Crystal  Method  Remark  Electron injection barrier [eV]
single-layer MoSSe (S side down)/Pb(110)  ML-r²SCAN+rVV10 with HSE06 band edges  this method failed a lab check  0.22
single-layer MoS2/ZrSiS  ML-r²SCAN+rVV10 with HSE06 band edges  this method failed a lab check  0.74